Surrogate-model predictions

Nb3Al2C(110) (P4132) with an YbHg(110) (Pm-3m) overlayer | ML-r²SCAN+rVV10 | work per unit area to separate the interface into two free surfaces 2.4 J m⁻²
SiGe(110) (F-43m) with a HoMg(100) (Pm-3m) overlayer | ML-r²SCAN+rVV10 (remark: this method failed a lab check: work of separation) | work per unit area to separate the interface into two free surfaces 3 J m⁻²
ZnWO4(010) (P2/c) with a Mo5Si3(100) (I4/mcm) overlayer | ML-r²SCAN+rVV10 (remark: this method failed a lab check: work of separation) | work per unit area to separate the interface into two free surfaces 1.4 J m⁻²
Pm-3m AuZn(100) on F-43m ScNiSb(100) | ML-r²SCAN+rVV10 (remark: this method failed a lab check: work of separation) | work per unit area to separate the interface into two free surfaces 2.4 J m⁻²